Task: estimate the ML-r2SCAN result for a largely disordered NiSr gate electrode on a-Al2O3, with 4.5 interfacial O atoms per nm² (remark: a learned potential made the glass).
Answer: unrelaxed work of separation 2.50 J/m²

Q: What does ML-r2SCAN give for the (011) face of triclinic Cu2Fe3Ni11Se8 in P-1?
A: The work function is 4.71 eV.